Surrogate-model predictions for materials that may not exist

amorphous Ga₈Se₇₀Te₂₂
functional: ML-HSE06
remark: a learned potential made the glass
estimated electronic gap not counting tail states: 1.57 eV

Ag(111) on zinc blende-type BN(110)
functional: ML-r²SCAN+rVV10 with HSE06 band edges
electron injection barrier: 2.07 eV

CaY3 (space group Fmm2), (010) surface
functional: ML-r2SCAN
vacuum work function: 3.00 eV

VNbRh₂Sb₂ (space group Pm)
functional: ML-r2SCAN
effective mass of electrons: 0.50 m_0

As2Te2S (space group P-1)
functional: ML-r²SCAN+rVV10
shear modulus G: 9.6 GPa

K2Cu(SeO4)2 (space group P-1)
functional: ML-r2SCAN
mh: 16.3 m_0

bilayer FeMgTe4
functional: ML-r²SCAN+rVV10
remark: this method failed a lab check
work of adhesion: 0.355 J/m^2

CsMgHg₃I₅Br₄ (space group Cc)
functional: ML-r²SCAN+rVV10
shear modulus G: 4.39 GPa

Hf₂Nb₁₄SiC₈ (space group I4/m)
functional: ML-r2SCAN
intrinsic resistivity at 300 K: 58 μΩ·cm

BaTa3S7 (space group P-6), S migration by the vacancy mechanism, path: the easiest
functional: ML-r²SCAN+rVV10 on a learned potential's paths
diffusion barrier: 1.19 eV

In₀.₀₆₂₅Al₀.₉₃₇₅As/InAs heterostructure grown on Al₀.₆₂₅Ga₀.₃₇₅P(110)
functional: ML-HSE06 + spin-orbit coupling
remark: this method failed a lab check
conduction-band edge of InAs above that of In₀.₀₆₂₅Al₀.₉₃₇₅As: -0.55 eV

(110) Ti₅Ge₂Sb surface (space group I4/mcm)
functional: ML-r2SCAN
vacuum work function: 4.27 eV

MoP₂(010)/Nb₃Se₄(101̄0)
functional: ML-r²SCAN+rVV10
remark: this method failed a lab check
interfacial work of separation: 1.22 J/m^2

KMgF₃(100)/ZrS₃(001)
functional: ML-r²SCAN+rVV10
remark: this method failed a lab check
interfacial work of separation: 0.33 J/m^2

GeSb₂Te₄ (space group R3m), nickel substituting for germanium (Ni_Ge), in the growth that favours it most
functional: ML-r²SCAN+rVV10 with HSE06 band edges
remark: further charges may be stable
defect formation energy E^f for a mid-gap Fermi level: 0.86 eV

Hg0.6875Cd0.0625Mg0.25S0.875Se0.125/ZnSe on GaAs(001)
functional: ML-HSE06 + spin-orbit coupling
remark: this method failed a lab check
valence-band edge of Hg₀.₆₈₇₅Cd₀.₀₆₂₅Mg₀.₂₅S₀.₈₇₅Se₀.₁₂₅ above that of ZnSe: -0.12 eV